Estimates, from a fitted model

# ML-estimated volume per atom [Å³/atom]; ML-estimated volume modulus [GPa]; ML-estimated formation enthalpy per atom [eV per atom]
Sb2Ca4O7: 16.02 61 -2.6
Y4NiB13: 10.81 169 -0.63
Sr3GeZnN4: 16.13 91 -0.78
BaGdMnO4: 13.98 122 -3.0
Zr4Ni3: 17.53 119 -0.42
LaNdCr2O6: 11.66 184 -3.2
Nd4PClO8: 15.29 113 -3.5
P21/c CaH4IrSe2F6: 13.45 27.9 -1.7
R-3 GeBr3: 33.9 8.4 -0.71
SNTeO2F3: 16.03 15.5 -1.2
Cs2C6O5N3H17Te2: 12.31 12.8 -0.50
HoB(VO4)2: 12.06 130 -2.9
Ba4Tl0.75Na0.25B10BrO18F2: 13.08 65 -2.9
B2BiInO6: 11.69 98 -2.1
Tm3SnSi6Rh13: 15.05 200 -0.9
GaAlCdSe4: 25.4 42.6 -0.9